Compound	Space group	Method	Remark	Result
Si-terminated La$_{2}$SiO$_{5}$(010) (X1 oxyorthosilicate type) with a Cu(111) overlayer	-	ML-r²SCAN+rVV10	this method failed a lab check	work of adhesion (limited to the metal's work of cohesion) 0.83 J/m^2
PrPd2Sb2	I4/mmm	ML-r²SCAN	-	reflectance at 550 nm 49.2 %
Mg3Ni4Rh2	Immm	ML-r²SCAN	-	energy of cohesion 4.01 eV atom⁻¹
AsIn$_{2}$Pd$_{6}$	P$\bar{6}$2m	ML-r²SCAN	-	ε$_{1}$ at 633 nm -3.2